monoclinic ordered Sr1.5Ca0.5Ru (space group C2/m) | ML-DFT (PBEsol) | bulk modulus: 21.5 GPa